At the ML-DFT (r2SCAN) level, CaTa3MnBi6S12 in #6 shows a resistivity at 300 K of 85 μΩ cm.
According to ML-r2SCAN+rVV10, W(110) on LiNbO3(11−20) (lithium niobate structure) (remark: this method failed a lab check) has a work of separation of 2.2 J/m².
According to ML-r2SCAN+U and HSE06, FeZrF6 in #2 has a static permittivity of 6.2.
According to ML-DFT (r2SCAN), a (10-10)-oriented surface of HoAgPb in #186 has a work function of 3.8 eV.
At the ML-DFT (r2SCAN) level, TaCo3Cu2 in #65 shows a plasma frequency of 3.0 eV.
According to ML-DFT (r2SCAN), Ag2In2GeS6 in #12 has a hole mass of 0.7 m_e.
At the ML-r2SCAN+rVV10 with HSE06 band edges level, trigonal MgCl2(0001) covered by orthorhombic BaB2Se6(001) shows a valence offset (film less substrate) of 3.2 eV.
According to ML-r2SCAN+rVV10, a (10-1)-oriented surface of BeGa2SiN4 in #7 has a surface energy of 2.4 J/m².
According to ML-r2SCAN+rVV10, the rhombohedral NaInSe2(11-20)/hexagonal InGaO3(10-12) interface (remark: this method failed a lab check) has a work of separation of 1.0 J/m².
At the ML-HSEsol level, Cs6Ra3Na7Sb7 in #2 shows an energy of formation of -0.7 eV per atom.
According to ML-r2SCAN with HSE06 band edges, hafnium substituting for tin in SrSnS3 in #62 (growth conditions most conducive to defect formation) (remark: further charges may be stable) has a formation energy with Fermi level in mid gap of 0.1 eV.
At the ML-DFT (r2SCAN) level, a (110)-oriented surface of zirconium tungstate in #12 shows a surface energy of 0.5 J/m².